Estimated by a model fitted to DFT

* c-In2O3, complex of a Mo_In substitution and a Na atom occupying an In site: surrogate HSE06 energy lowering upon pairing, Mo_In(+2) + Na_In(-2) → Mo_In–Na_In(0) 1.81 eV
* BN (F-43m), complex of Mo substituting for B and substitutional Sn on the B sublattice: ML-predicted HSE06 pair binding energy (Mo_B(-1) + Sn_B(+1) → Mo_B–Sn_B(0)) 1.35 eV
* wurtzite ZnO (P63mc), Ni interstitial beside Ga at a Zn site: ML-estimated HSE06 binding energy in the neutral charge state -0.01 eV
* C-type Y2O3, As atom occupying an O site next to substitutional P on the O sublattice: ML-estimated HSE06 (remark: shallow levels aren't counted) location of ε(+8/+7) above the valence band edge 0.75 eV
* rhombohedral LaAlO3, Mn on La's site next to Sc on Al's site: ML-predicted HSE06 fixed-charge binding energy (q = -1) 0.25 eV
* rutile SnO2 (P42/mnm), indium in place of one tin atom beside arsenic replacing an oxygen atom: estimated HSE06 (remark: shallow levels aren't counted) ε(0/-1) above the valence band maximum 2.26 eV
* ZnS, F_int with charge +1, zinc-blende: estimated r2SCAN migration energy 1.43 eV
* Si2N2O (Cmc21), P on Si's site next to Te on O's site: ML-HSE06 (remark: shallow levels aren't counted) +2/+1 level, VBM-referenced 0.22 eV
* zinc-blende GaAs, Zr on Ga's site next to interstitial H: ML-estimated HSE06 binding energy of the neutral pair 1.74 eV
* ZrSiO4 (I41/amd), Ga on Si's site next to interstitial vanadium (V, which isn't a vacancy): surrogate DFT-HSE06 binding energy (positive if they attract) (Ga_Si(-1) + vanadium_i(+1) → Ga_Si–vanadium_i(0)) 0.73 eV
* hexagonal GaN, first-neighbour pair formed by La at a site normally held by Ga and one C atom in place of a host N atom: surrogate HSE06 (remark: shallow levels aren't counted) thermodynamic charge transition level (+5/+3) from the valence band 0.23 eV
* monoclinic ZrO2, substitutional Al on the Zr sublattice next to substitutional Re on the Zr sublattice: surrogate HSE06 (remark: shallow levels aren't counted) 0/-1 level relative to the VBM 3.92 eV
* germanium, complex of an Al atom occupying a Ge site and a Co atom at an interstitial site: ML-predicted HSE06 E_B (neutral) 1.24 eV
* monoclinic HfO2, S_O-Co_i pair: ML-HSE06 neutral complex dissociation energy 0.44 eV
* wurtzite BeO (P63mc), Mg on the Be sublattice directly beside Li at a site normally held by Be: surrogate HSE06 binding energy of the -3 complex -0.9 eV
* molybdenite (MoS2) (P63/mmc), Sn in place of one Mo atom paired with a N atom at an interstitial site: estimated HSE06 binding energy for E_F pinned at mid-gap 1.09 eV
* 4H-SiC, Bi substituting for Si in the first coordination shell of a single B atom replacing Si: estimated HSE06 complex binding energy for total charge -2 0 eV
* wurtzite AlN, In substituting for Al paired with O replacing a N atom: ML-HSE06 binding energy of the complex formed via In_Al(0) + O_N(-1) → In_Al–O_N(-1) 1.22 eV
* 2H-WS2, Li_W substitution paired with interstitial Cu: ML-predicted HSE06 (remark: shallow levels aren't counted) E(0/-1) − E_VBM 0.27 eV
* HfZrO4 (Pc), nearest-neighbour pair of Sc occupying one Hf site and P substituting for Zr, an ordered alloy: ML-HSE06 neutral complex dissociation energy 4.27 eV
* bixbyite Sc2O3, K on Sc's site next to Zn on Sc's site: ML-predicted HSE06 (remark: shallow levels aren't counted) thermodynamic charge transition level (0/-1) from the valence band 1.09 eV
* rutile GeO2, nearest-neighbor pair of a H atom at an interstitial site and a H interstitial: ML-predicted HSE06 binding energy (positive if they attract) (Fermi level at the valence band's top) -0.22 eV
* α-CaF2, 1NN complex of C occupying one Ca site with O on the F sublattice: ML-HSE06 E_B (neutral) 2.57 eV
* zinc-blende GaSb (F-43m), complex of Fe on the Ga site and Si replacing a Sb atom: ML-estimated HSE06 binding energy of the pair in charge state 0 -0.04 eV